Estimates for ideal, clean interfaces

ML-estimated r²SCAN+rVV10 gives the Y(0001)/NaF(110) interface (remark: this method failed a lab check: a work of adhesion's change between two substrates) a reversible work per unit area to separate the interface into two free surfaces of 0.87 J m⁻².
ML-estimated r²SCAN+rVV10 gives a TiIr3(110)/Ca3SiO(001) stack (remark: this method failed a lab check: work of separation) a work per unit area to separate the interface into two free surfaces of 2.71 J m⁻².